# Predictions of a model fitted to DFT (not simulated directly)

According to ML-HSE06 + spin-orbit coupling, AlAs0.3125P0.6875/AlP0.3125Sb0.6875 on GaAs(001) (remark: this method failed a lab check) has a conduction-band edge of AlP₀.₃₁₂₅Sb₀.₆₈₇₅ above that of AlAs₀.₃₁₂₅P₀.₆₈₇₅ of 0.17 eV.

According to ML-DFT-r2SCAN, Al11 Pt1 Sr1 [C2/m] has an E_form of -0.25 eV atom⁻¹.

According to an ML model of a learned potential, amorphous Si–Ta–La–O (15.9 at.% Si, 9 at.% Ta, 8.3 at.% La and 66.8 at.% O) has a mass density of 4.83 g/cm^3.

According to ML-DFT-r2SCAN, a dilute Sc solute in Al [Fm-3m] has a dissolution energy from the elemental solute of -1.22 eV.

According to ML-r2SCAN+rVV10, the Be3 O1 Se2(33-1) surface [Cc] has a specific surface energy of 0.70 J/m2.

At the ML-r2SCAN+rVV10 level, amorphous In61W30Mg9 oxide (remark: a learned potential made the glass) shows an elastic modulus (E) of 81 GPa.

At the ML-r2SCAN+U level, paired Mn-on-Mo and Mo-on-Mn antisites in Ba2 Mn1 Mo1 O6 [Fm-3m] (charge: 0) shows a defect formation energy E_form of a closely spaced antisite pair of 2.33 eV.

At the ML-r2SCAN+rVV10 level, Mg2 Rb2 Se3 [C2/m] shows an E_form of -1.44 eV atom⁻¹.